ML-r2SCAN meta-GGA predicts that SrCu [Pnma] has a room-temperature resistivity of 19.2 μΩ-cm.